To the reader: each result here is what a machine-learned model estimates the named functional would give, not a calculation or measurement. Some random noise has been added.

Estimated HSE06 | a vacancy of Ca next to Cr on Ca's site in CaF2 (Fm-3m) | complex binding energy (neutral defects, positive if bound) | 7.3 eV
In the estimated HSE06 description of the Hf–Mn complex (Hf_Si–Mnᵢ) in orthorhombic disilicon dinitride oxide (Cmc2₁, orthorhombic), the E_b (positive if bound) for neutral defects is 0.6 eV.
The binding energy (positive if they attract) (between neutral defects) for oxygen-site hydrogen neighboring the zirconium vacancy in monoclinic HfZrO<sub>4</sub> (Pc, modeled as an ordered alloy), according to estimated HSE06, is 2.0 eV.
Estimated HSE06 predicts the pairing energy (positive if bound) for neutral defects for Nb_Ga-Ta_Ga in zincblende GaAs to be 1.12 eV.
The estimated HSE06 number for the binding energy (positive if they attract) (between neutral defects) of a defect pair of a substitutional Mn impurity at the Ti site and C at an interstitial site in tetragonal TiSrO3 is 2.14 eV.
This section concerns a Co(i)-Zn(i) pair in cubic CaF2, whose association energy (energy released on pairing) for neutral defects in estimated HSE06 is -0.1 eV.
If you need the binding energy (positive if they attract) (between neutral defects) for S_i-H_i in rutile (TiO2), estimated HSE06 gives 1.42 eV.
For the binding energy (neutral pair relative to its separate neutral parts, positive if bound) of F occupying one S site adjacent to the Sb_S substitutional defect in single-layer MoS2, estimated HSE06 yields 1.10 eV.
The estimated HSE06 number for the pair binding energy for neutral pair from neutral constituents (energy released on pairing) of the complex formed by Br incorporated on the As sublattice and interstitial C in zinc-blende BAs is 1.87 eV.
If you need the binding energy (neutral pair from neutral constituents, energy released on pairing) for a bismuth–sulfur defect pair (Bi(O)–S(O)) in rutile (titanium dioxide), estimated HSE06 gives about 2.0 eV.
We report the estimated HSE06 binding energy (positive if they attract) (between neutral defects) for Cl on Sb's site next to Ge on Ga's site in zinc-blende GaSb (F-43m) as about 0.9 eV.
Using estimated HSE06, we find that the Eb for neutral defects (energy cost of separating the pair) for Mg on Ge's site next to Sn on Ge's site in alpha-quartz GeO2 (P3121) is about 0.98 eV.
Method: estimated HSE06; property: binding energy (positive if they attract) (between neutral defects); structure: Ge_{Hf}–Al_{i} in hafnon (HfSiO4); value: 4.25 eV.
Next is a Pd–Cl defect pair (Pd$_{\mathrm{W}}$–Cl$_{\mathrm{i}}$) in 2H-tungsten diselenide (P6$_{3}$/mmc, #194), where estimated HSE06 puts the association energy for neutral pair from neutral constituents (isolated defects minus complex) at 1.1 eV.
What does estimated HSE06 give for the binding energy (positive if they attract) (between neutral defects) of an interstitial fluorine atom adjacent to bismuth on the cerium site in ceria (ceric oxide) (No. 225)? 2.8 eV.
